These calculated values have been blurred a little, so none is exact.

Approximate DFT-r2SCAN puts the transition level above valence band (+1/0) for a vacancy of Hf next to interstitial H in HfZrO4 (Pc, an ordered alloy) (remark: the host may rearrange around v_Hf–H_i(+1); the host may rearrange around v_Hf–H_i(0)) at about 0.5 eV.
The entry for the complex formed by a carbon dopant on an oxygen site and a tungsten dopant on a hafnium site in HfZrO4 (Pc, #7, ordered arrangement of the alloy atoms) records the approximate DFT-r2SCAN transition level above valence band (0/-1) as about 3.68 eV.
Question: For a nitrogen dopant on an oxygen site in bixbyite In2O3 (Ia-3, #206), what is the transition level above valence band (+4/+3) in approximate DFT-r2SCAN? Answer: about 0.55 eV.
For the transition level above valence band (-1/-3) of the complex formed by a gallium dopant on an indium site and a vacant indium site in bixbyite In2O3 (Ia-3, #206), approximate PBE0 yields about 2.17 eV.
